Estimated by a model fitted to DFT

SiC, P interstitial with charge +1, 3C / ML-predicted r2SCAN / energy barrier for diffusion (excluding formation): 1.86 eV
Al2O3 in C2/m, interstitial Cu diffusion, θ-phase, charge 0 / ML-estimated r2SCAN / hopping barrier for long-range diffusion: 0.11 eV
rutile titania, interstitial vanadium diffusion, 3+ charge state / ML-predicted DFT (r2SCAN) / migration barrier: 1.02 eV
CdTe, interstitial W [+2], zinc-blende / ML-HSE06 / migration barrier: 1.12 eV